Surrogate-model predictions

estimated r²SCAN+rVV10 run on Ibam Ti6Ge5(010) on R-3m NaRhO2(0001) (remark: this method failed a lab check: work of separation) finished: work of separation per unit area = 0.87 J/m^2
estimated r²SCAN+rVV10 run on A15 Nb3Te(111) with a hexagonal Zn(0001) overlayer finished: work of separation per unit area = 3.1 J/m^2
estimated r²SCAN+rVV10 run on Pt(001) in contact with Mo2B(101) (CuAl2 structure) (remark: this method has passed no lab check, and failed one on pairs that react) finished: interface separation energy = 5.44 J/m^2
estimated r²SCAN+rVV10 run on Al(001) on TiSi(001) (FeB structure) (remark: this method has passed no lab check, and failed one on pairs that react) finished: interface separation energy = 2.21 J/m^2
estimated r²SCAN+rVV10 run on orthorhombic TiSi(210) with a tetragonal MoO2(100) overlayer finished: work of separation per unit area = 1.9 J/m^2
estimated r²SCAN+rVV10 run on CaFe2O4-type SrY2O4(001) with a cubic GaAs(110) overlayer finished: work of separation per unit area = 0.78 J/m^2
estimated r²SCAN+rVV10 run on Cmcm ZrTe5(010) on Pm-3m YbPd(110) finished: work of separation per unit area = 1.32 J/m^2
estimated r²SCAN+rVV10 run on trigonal SrGeTeO6(0001) with a trigonal La2O3(0001) overlayer finished: work of separation per unit area = 0.87 J/m^2
estimated r²SCAN+rVV10 run on rhombohedral CaCN2(01-12) with a cubic ZrMo2(100) overlayer (remark: this method failed a lab check: work of separation) finished: work of separation per unit area = 1.43 J/m^2
estimated r²SCAN+rVV10 run on hexagonal TaB2(10-11) with a tetragonal Mo3B2(201) overlayer finished: work of separation per unit area = 4.28 J/m^2
estimated r²SCAN+rVV10 run on hexagonal Hf3Al3C5(0001) with a hexagonal MoN(11-20) overlayer finished: work of separation per unit area = 3.52 J/m^2
estimated r²SCAN+rVV10 run on tetragonal Ca2ZnN2(001) with a cubic FeNi3(111) overlayer (remark: this method failed a lab check: work of separation) finished: work of separation per unit area = 1.09 J/m^2